# Machine-learning estimates for materials that may not exist (not first-principles results)

Q: What does ML-r²SCAN+rVV10 give for monolayer WSSe (Se side down) on ZrSiS?
A: The rigid work of separation is 0.30 J m-2.

Q: What does ML-r²SCAN give for trigonal BaCaZn2O2Po2 (P3m1, no. 156)?
A: The incompressibility is 47.4 GPa.